Values estimated by a neural network for known or invented materials (not calculations):

Within ML-r2SCAN+rVV10, the (001) surface of Ga7AlSb4P4 in P-42m is found to have a surface energy σ of 0.96 J m-2.
Sm on Ca's site in Ca2ZnO3 in Cmc21 was studied in ML-r2SCAN with HSE06 band edges (remark: further charges may be stable; 4f levels left out), where its (+/0) CTL above the VBM equals 3.96 eV.
Within ML-r2SCAN+rVV10, InSiZnOx glass (In:Si:Zn = 62:31:7) (remark: a learned potential made the glass) is found to have a modulus of elasticity of 93 GPa.
Within ML-HSE06+SOC, AlSb/Al0.0625Ga0.9375Sb grown on InAs(001) (remark: this method failed a lab check) is found to have a VBO (AlSb − Al0.0625Ga0.9375Sb) of -0.42 eV.
Ga–Ge–S glass (6 at.% Ga, 10 at.% Ge and 84 at.% S) was studied in ML-r2SCAN+D3 (remark: a learned potential made the glass), where its E_form equals -0.11 eV atom⁻¹.
Within ML-r2SCAN+rVV10, BaAg5(10-10) on InGaAs2(001) [zincblende (100)] (remark: this method failed a lab check) is found to have a work of separation per unit area of 1.37 J m-2.
Within ML-r²SCAN, Mo2Ag3Yb2O10 in #71 is found to have a formation enthalpy of -2.01 eV atom⁻¹.
The (11-20) face of Pu2O in #194 was studied in ML-r2SCAN+rVV10, where its surface energy σ equals 1.27 J m-2.
Within ML-r2SCAN+rVV10, tantalum oxytrifluoride (TaOF3) in #71 (at T = 300 K) is found to have a lattice thermal conductivity κ_l in the absence of isotopic disorder of 5.8 W/m-K.
Sn4AuSr in #63 was studied in ML-PBEsol, where its intrinsic resistivity at 300 K equals 37.2 μΩ·cm.
Pb0.5Sr0.5TiS3/La0.5Bi0.5InO3 grown on Ba0.5Pb0.5Ti0.25Ge0.75O3(001) was studied in an ML model of a dielectric-dependent hybrid+SOC (remark: this method failed a lab check), where its CBO (La0.5Bi0.5InO3 − Pb0.5Sr0.5TiS3) equals 1.39 eV.
MoY2O6 in #150 was studied in ML-r²SCAN, where its B_0 equals 136 GPa.